Surrogate-model predictions

formula	space group	case	theory	remark	(3−/5−) level relative to the valence band maximum [eV]
monoclinic HfO2	P2_1/c, No. 14	defect pair of substitutional Na on the Hf site and substitutional Sn on the Hf site (Na_{Hf}–Sn_{Hf})	ML-predicted HSE06	shallow levels aren't counted	5.11